{"formula": "C15H8BrCl2FO", "sg": "Pc", "case": "(001) surface", "xc": "ML-r2SCAN", "ionisation energy [eV]": 5.71}
{"formula": "Be3Ge2SiAs6", "sg": "Fdd2", "xc": "ML-r2SCAN+rVV10", "shear modulus [GPa]": 60}